According to ML-hybrid DFT (HSE06), Pd₅CdSe (P4/mmm, tetragonal) has a predicted E_gap of 0.00 eV.

At the ML-DFT (r2SCAN) level, the (111) surface of InAlF4 (I4/mcm) (from the bulk band edges) shows an E_vac − E_VBM of 6.02 eV.

At the ML-hybrid DFT (HSE06) level, the point defect Mg_Cu in La₃Cu₃Bi₄ (I4̄3d, cubic) (remark: further charges may be stable) shows a transition level ε(+1/0) measured from the VBM of 0.52 eV.

At the ML model of a dielectric-dependent hybrid + SOC level, the junction between K₀.₅Na₀.₅SbO₃ and Ba₀.₅Pb₀.₅SnO₃, (001) orientation, at the in-plane lattice constant of NdScO₃ (remark: this method failed a lab check) shows a barrier height for electrons going from the first layer to the second layer of 1.73 eV.